Estimates, from a fitted model

Columns: ML-estimated work function [electron volts]; ML-estimated modulus of compression [GPa]; ML-estimated formation enthalpy [eV/at.]; ML-estimated shear modulus G [GPa]; ML-estimated volume per atom [Å³]
Cr0.92Pt0.08 (I-43m, #217), 4.42 191 0.02 97 12.26
NiPdSeO, 5.05 112 -0.61 30.4 14.13
Sr2ZnH2BrN3, 4.18 41.6 -0.87 21.0 16.33
GePbO2, 4.65 55 -1.38 28.0 16.56
Ni0.24Cu0.76, 4.80 153 0.00 56 11.51
Fe0.25Ag0.75, 4.35 105 0.17 32.9 16.09
HgFe2O4, 5.28 150 -1.34 42.2 12.11
Si2C, 4.79 171 -0.13 133 12.48